Estimated by a model fitted to DFT

surrogate HSE06 predicts that a complex of Be replacing an Al atom and a Be_Al substitution in α-Al2O3 has a complex binding energy with E_F at the conduction band's bottom of -0.5 eV. surrogate HSE06 gives a nearest-neighbor pair of Si at a Hf site and Cu on the Hf site in monoclinic HfO2 a binding energy of the pair in charge state 0 of 1.08 eV. estimated HSE06 predicts that a nearest-neighbor pair of silicon in place of one oxygen atom and scandium on the zirconium site in HfZrO4 (space group Pc) (an ordered alloy) has a fixed-charge binding energy for Sc_Zr(-1) + Si_O(0) → Sc_Zr–Si_O(-1) of 0.31 eV. estimated HSE06 gives Ag on Ga's site next to As on N's site in wurtzite GaN a binding energy (positive if they attract) (Fermi level at the valence band's top) of 1.85 eV. ML-estimated HSE06 predicts that the 1NN complex of substitutional Li on the Zr site with Sr substituting for Zr in monoclinic ZrO2 has a reaction energy gain for Li_Zr(-3) + Sr_Zr(-2) → Li_Zr–Sr_Zr(-5) of -0.73 eV. surrogate HSE06 predicts that a nearest-neighbor pair of a Fe_i interstitial and substitutional O on the C sublattice in 4H-SiC has an energy released by the reaction O_C(+2) + Fe_i(+1) → O_C–Fe_i(+3) of -1.1 eV. estimated HSE06 predicts that boron on the nitrogen site next to a selenium atom occupying a nitrogen site in hexagonal BN has a E_B (neutral) of 3.01 eV. ML-HSE06 gives a complex of a Si atom occupying an O site and a Ta_Sc substitution in cubic Sc2O3 (space group Ia-3) an energy gain upon Si_O(+6) + Ta_Sc(+2) → Si_O–Ta_Sc(+8) of -2.28 eV. ML-estimated HSE06 gives Na on the Zn sublattice immediately neighbouring Sc substituting for Zn in wurtzite ZnO (space group P63mc) a binding energy (positive if they attract) (Na_Zn(-1) + Sc_Zn(+1) → Na_Zn–Sc_Zn(0)) of 0.55 eV. ML-estimated HSE06 predicts that the Mo_Ga-Sc_Ga complex in β-Ga2O3 has an association energy for Mo_Ga(+3) + Sc_Ga(0) → Mo_Ga–Sc_Ga(+3) of 0 eV. ML-estimated HSE06 gives substitutional C on the O site and Ga occupying one Be site on neighbouring sites in wurtzite BeO (space group P63mc) an energy gain upon C_O(-1) + Ga_Be(+1) → C_O–Ga_Be(0) of 2.15 eV. ML-predicted HSE06 gives a nearest-neighbor pair of a Li_i interstitial and a vacant Ti site in anatase TiO2 (space group I41/amd) a neutral-state association energy of 2.5 eV.